Machine-learning estimates, not calculations

B2 TiRe(111)/body-centered tetragonal In(101)
functional: ML-r²SCAN+rVV10
ideal work of separation: 3.22 J/m²

cubic PdCu3(111)/cubic La(100)
functional: ML-r²SCAN+rVV10
ideal work of separation: 2.83 J/m²

hexagonal ZrB2(10-11)/orthorhombic BaAu2P4(001)
functional: ML-r²SCAN+rVV10
remark: this method failed a lab check: work of separation
ideal work of separation: 2.26 J/m²

Pm-3m SmRh(110) on Fd-3m Si(111)
functional: ML-r²SCAN+rVV10
remark: this method failed a lab check: work of separation
ideal work of separation: 2.89 J/m²

Cmmm Ta5B6(010) on P6/mmm AlB2(10-11)
functional: ML-r²SCAN+rVV10
ideal work of separation: 3.42 J/m²

cubic YMg(110)/trigonal NiTe2(0001)
functional: ML-r²SCAN+rVV10
ideal work of separation: 2.08 J/m²

orthorhombic FeAl3Si2(001)/cubic TiRu(110)
functional: ML-r²SCAN+rVV10
ideal work of separation: 3.95 J/m²

hcp Tl(0001)/rhombohedral RbNdO2(0001)
functional: ML-r²SCAN+rVV10
remark: this method failed a lab check: work of separation
ideal work of separation: 0.44 J/m²

rhombohedral PtTe(0001)/cubic AuZn(100)
functional: ML-r²SCAN+rVV10
ideal work of separation: 1.18 J/m²

tetragonal Ta3B2(100)/orthorhombic YGe(010)
functional: ML-r²SCAN+rVV10
ideal work of separation: 3.16 J/m²

Fm-3m DyH2(111) on Pm-3m HfRu(110)
functional: ML-r²SCAN+rVV10
ideal work of separation: 2.39 J/m²

cubic ScPd3(110)/tetragonal Pd4S(001)
functional: ML-r²SCAN+rVV10
ideal work of separation: 3.72 J/m²

hexagonal LaCu2(10-10)/tetragonal Bi2O2Te(103)
functional: ML-r²SCAN+rVV10
remark: this method failed a lab check: work of separation
ideal work of separation: 1.91 J/m²

C2/c GdNbO4(010) on P21212 As2SO6(001)
functional: ML-r²SCAN+rVV10
ideal work of separation: 0.41 J/m²

orthorhombic Cu3Sn(021)/tetragonal AgAlSe2(110)
functional: ML-r²SCAN+rVV10
remark: this method failed a lab check: work of separation
ideal work of separation: 0.99 J/m²

tetragonal GeO2(100)/orthorhombic CaCl2(010)
functional: ML-r²SCAN+rVV10
ideal work of separation: 0.36 J/m²

F-43m InP(111)B on P63/mmc CaIn2P2(0001)
functional: ML-r²SCAN+rVV10
ideal work of separation: 1.89 J/m²

hexagonal WC(10-11)/monoclinic NdCuS2(001)
functional: ML-r²SCAN+rVV10
remark: this method failed a lab check: work of separation
ideal work of separation: 2.01 J/m²

CsCl-type NdZn(111)/fcc Pt(100)
functional: ML-r²SCAN+rVV10
ideal work of separation: 4.71 J/m²

monoclinic Ti8Se3(001)/cubic Co2MnGa(110)
functional: ML-r²SCAN+rVV10
ideal work of separation: 3.32 J/m²

hexagonal Ru7B3(10-10)/cubic TiIr3(100)
functional: ML-r²SCAN+rVV10
ideal work of separation: 5.23 J/m²

cubic Mg3NF3(100)/tetragonal CdSiAs2(101)
functional: ML-r²SCAN+rVV10
ideal work of separation: 0.4 J/m²

Fm-3m NbN(100) on Immm V3B4(001)
functional: ML-r²SCAN+rVV10
ideal work of separation: 5.93 J/m²

cubic Ir(110)/hexagonal HfB2(0001)
functional: ML-r²SCAN+rVV10
ideal work of separation: 6.83 J/m²

fcc Ni(110)/trigonal SrGeTeO6(0001)
functional: ML-r²SCAN+rVV10
remark: this method failed a lab check: work of separation
ideal work of separation: 0.48 J/m²

tetragonal W5Si3(101)/trirutile Bi2MgO6(101)
functional: ML-r²SCAN+rVV10
remark: this method failed a lab check: work of separation
ideal work of separation: 5.18 J/m²

tetragonal Cu2S(100)/tetragonal ZnGeAs2(110)
functional: ML-r²SCAN+rVV10
ideal work of separation: 0.6 J/m²

CsCl-type HoHg(110)/fcc Rh(110)
functional: ML-r²SCAN+rVV10
ideal work of separation: 4.16 J/m²

orthorhombic CaBr2(010)/cubic GaP(110)
functional: ML-r²SCAN+rVV10
ideal work of separation: 0.33 J/m²

hcp Os(0001)/hexagonal SrPd5(0001)
functional: ML-r²SCAN+rVV10
ideal work of separation: 4.48 J/m²

hexagonal NbAu2(11-20)/orthorhombic ScGe2(010)
functional: ML-r²SCAN+rVV10
ideal work of separation: 3.25 J/m²

rhombohedral SrSn2As2(0001)/trigonal Te(10-10)
functional: ML-r²SCAN+rVV10
remark: this method failed a lab check: work of separation
ideal work of separation: 0.31 J/m²